formula & theory & remark & zero-frequency dielectric constant \\
\hline
non-crystalline La$_{2}$O$_{3}$–SiO$_{2}$–TiO$_{2}$ (46 mol% La$_{2}$O$_{3}$, 45.3 mol% SiO$_{2}$, 8.8 mol% TiO$_{2}$) & ML-r2SCAN & a learned potential made the glass & 18.3 \\
non-crystalline HfO$_{2}$–SiO$_{2}$–Al$_{2}$O$_{3}$–ZrO$_{2}$ (43.2 mol% HfO$_{2}$, 37.8 mol% SiO$_{2}$, 8.1 mol% Al$_{2}$O$_{3}$, 10.8 mol% ZrO$_{2}$) & ML-r2SCAN & a learned potential made the glass & 10.9 \\
non-crystalline ZnO–SiO$_{2}$–Ga$_{2}$O$_{3}$–In$_{2}$O$_{3}$ (75.3 mol% ZnO, 17.2 mol% SiO$_{2}$, 4.3 mol% Ga$_{2}$O$_{3}$, 3.2 mol% In$_{2}$O$_{3}$) & ML-r2SCAN & a learned potential made the glass & 11.0 \\
amorphous Ta79Si21 oxide & ML-r2SCAN & a learned potential made the glass & 14.1 \\